Calculated results with some random noise added

Crystal & Space group & System & Method & Remark & Result \\
\hline
aluminum nitride (AlN) & - & indium–vacancy pair moving on the aluminum sublattice, 3- charge state & approximate HSE & - & migration barrier within the (0 0 1) plane 2.87 eV \\
HZO (HfZrO$_{4}$) & Pc & $\mathrm{O_{i}}$-$\mathrm{Si_{Hf}}$, ordered alloy phase & approximate HSE & - & binding energy E$_{b}$ (> 0 is attractive) for $\mathrm{Si_{Hf}}^{0}$ + $\mathrm{O_{i}}^{0}$ -> ($\mathrm{Si_{Hf}}$-$\mathrm{O_{i}}$)$^{0}$ 1.47 eV \\
zinc(II) oxide (ZnO) & - & $\mathrm{v_{O}}$-$\mathrm{Sn_{Zn}}$ & approximate HSE & - & binding energy E$_{b}$ (> 0 is attractive) for neutral pair from neutral constituents 0.95 eV \\
m-zirconium dioxide & - & $\mathrm{Cl_{O}}$-$\mathrm{Ca_{Zr}}$ & approximate HSE & the host may rearrange around Ca_Zr–Cl_O(+2); a lower state of Ca_Zr–Cl_O(+2) may be missing; the host may rearrange around Ca_Zr–Cl_O(+1) & double donor level (+1/+2) above E$_{v}$ 0.86 eV \\
bixbyite In2O3 & Ia-3 & Zn on In's site next to a vacancy of In & approximate HSE & the host may rearrange around Zn_In–v_In(0); the host may rearrange around v_In(+1) & binding energy E$_{b}$ (> 0 is attractive) for $\mathrm{Zn_{In}}^{-1}$ + $\mathrm{v_{In}}^{+1}$ -> ($\mathrm{Zn_{In}}$-$\mathrm{v_{In}}$)$^{0}$ 1.85 eV \\
diamond-cubic Ge & Fd-3m & In on Ge's site next to S on Ge's site & approximate HSE & - & binding energy E$_{b}$ (> 0 is attractive) for Fermi energy at the valence band edge 1.71 eV \\
4H-silicon carbide & P6$_{3}$mc & $\mathrm{v_{C}}$ center & approximate HSE & - & donor level (0/+1) below E$_{c}$ 1.66 eV \\
magnesia (MgO) & - & carbon–vacancy pair moving on the oxygen sublattice, 2- charge state & approximate HSE & - & 3D migration barrier 4.82 eV \\
alpha-quartz silicon dioxide & - & $\mathrm{v_{Si}}$-$\mathrm{S_{O}}$ & approximate HSE & - & transition level (0/+2) below E$_{c}$ 3.66 eV \\
monoclinic HfO2 & P21/c & Sc on Hf's site next to interstitial Cu & approximate HSE & - & binding energy E$_{b}$ (> 0 is attractive) for $\mathrm{Sc_{Hf}}^{-1}$ + $\mathrm{Cu_{i}}^{+1}$ -> ($\mathrm{Sc_{Hf}}$-$\mathrm{Cu_{i}}$)$^{0}$ 0.68 eV \\
α-aluminum oxide & R$\bar{3}$c & $\mathrm{N_{O}}$-$\mathrm{Cl_{O}}$ & approximate HSE & - & binding energy E$_{b}$ (> 0 is attractive) for $\mathrm{Cl_{O}}^{+1}$ + $\mathrm{N_{O}}^{0}$ -> ($\mathrm{Cl_{O}}$-$\mathrm{N_{O}}$)$^{+1}$ 0.4 eV \\
zinc-blende GaAs & F-43m & Be on Ga's site next to a vacancy of Ga & approximate HSE & Be_Ga–v_Ga(0) can rearrange into a lower defect; the host may rearrange around Be_Ga–v_Ga(0); Be_Ga–v_Ga can rearrange into a lower defect; v_Ga can rearrange into a lower defect & binding energy E$_{b}$ (> 0 is attractive) for neutral pair from neutral constituents -0.13 eV \\
silicon (Si) & - & $\mathrm{H_{i}}$-$\mathrm{Ag_{Si}}$ & approximate HSE & - & binding energy E$_{b}$ (> 0 is attractive) for $\mathrm{Ag_{Si}}^{0}$ + $\mathrm{H_{i}}^{-1}$ -> ($\mathrm{Ag_{Si}}$-$\mathrm{H_{i}}$)$^{-1}$ 2.02 eV \\
IGZO (InGaZnO$_{4}$) & P2/m & $\mathrm{v_{Ga}}$-$\mathrm{Al_{Ga}}$, ordered alloy phase & approximate HSE & the host may rearrange around Al_Ga–v_Ga(0); Al_Ga–v_Ga can rearrange into a lower defect & transition level (−2/0) above E$_{v}$ 1.84 eV \\
Ga2O3 & C2/m & Ca migration by the vacancy mechanism, β-phase, on Ga's site, paired with a vacancy of Ga, charge -4 & approximate r²SCAN & The guest and the vacancy have formal charges of one sign, so they may repel, and be kept together only by the definition; In r2SCAN a form with the empty site further from the guest, or the host further rearranged, lies up to 0.5 eV below the lowest compact form; The r2SCAN search in 90 sites also met a path whose top is at only about 1.8 eV & [0 1 0] migration barrier 1.79 eV \\
h-boron nitride & - & $\mathrm{Si_{B}}$-$\mathrm{C_{B}}$ & approximate HSE & - & binding energy E$_{b}$ (> 0 is attractive) for neutral pair from neutral constituents 0.67 eV \\
Si3N4 & P63/m & B migration by the interstitial mechanism, β-phase, charge +1 & approximate HSE & - & [0 0 1] migration barrier 0.72 eV \\
cassiterite (stannic oxide) & - & $\mathrm{Zn_{Sn}}$-$\mathrm{Ga_{Sn}}$ & approximate HSE & the host may rearrange around Ga_Sn–Zn_Sn(0) & binding energy E$_{b}$ (> 0 is attractive) for $\mathrm{Ga_{Sn}}^{0}$ + $\mathrm{Zn_{Sn}}^{0}$ -> ($\mathrm{Ga_{Sn}}$-$\mathrm{Zn_{Sn}}$)$^{0}$ 1.19 eV \\
bulk 2H-tungsten disulphide & P6$_{3}$/mmc & interstitial iron ($\mathrm{Fe_{i}}$) diffusion, neutral charge state, unpaired electrons: 2 & approximate r²SCAN & - & migration barrier within the (0 0 1) plane 0.99 eV \\
gallium(III) nitride (GaN) & - & $\mathrm{Mg_{Ga}}$-$\mathrm{Al_{Ga}}$ & approximate HSE & - & binding energy E$_{b}$ (> 0 is attractive) for $\mathrm{Al_{Ga}}^{0}$ + $\mathrm{Mg_{Ga}}^{0}$ -> ($\mathrm{Al_{Ga}}$-$\mathrm{Mg_{Ga}}$)$^{0}$ -0.22 eV \\
hexagonal lanthana & P$\bar{3}$m1 & $\mathrm{Hf_{La}}$ center & approximate HSE & - & transition level (−1/+1) above E$_{v}$ 4.77 eV \\
wurtzite beryllia & - & $\mathrm{v_{O}}$ center & approximate HSE & - & double donor level (+1/+2) above E$_{v}$ 4.52 eV \\